* monolayer ZrNCl/Rh (111): ML-r2SCAN+rVV10 work per unit area to rigidly separate the interface 0.45 J/m²
* monolayer BiOBr on Ni(100): ML-r2SCAN+rVV10 work per unit area to rigidly separate the interface 0.70 J/m²
* monolayer PtSe2/HfSiS: ML-r2SCAN+rVV10 work per unit area to rigidly separate the interface 0.30 J/m²
* monolayer ZrSe2/PdBi2: ML-r2SCAN+rVV10 work per unit area to rigidly separate the interface 0.46 J/m²
* monolayer Bi2Se3 on Tl(0001): ML-r2SCAN+rVV10 work per unit area to rigidly separate the interface 0.52 J/m²
* monolayer SnS2/CoSi2 (111): ML-r2SCAN+rVV10 work per unit area to rigidly separate the interface 0.90 J/m²
* monolayer MoTe2/Bi (0001): ML-r2SCAN+rVV10 work per unit area to rigidly separate the interface 0.30 J/m²
* monolayer MoSSe (Se side down)/IrTe2: ML-r2SCAN+rVV10 work per unit area to rigidly separate the interface 0.32 J/m²
* monolayer SnO on AuIn2(111): ML-r2SCAN+rVV10 work per unit area to rigidly separate the interface 0.44 J/m²
* monolayer arsenene/Mo (110): ML-r2SCAN+rVV10 work per unit area to rigidly separate the interface 2.06 J/m²
* monolayer Sb2Te3 on Cu3Au(111): ML-r2SCAN+rVV10 work per unit area to rigidly separate the interface 1.01 J/m²
* monolayer ZrS2/NbSe2: ML-r2SCAN+rVV10 work per unit area to rigidly separate the interface 0.25 J/m²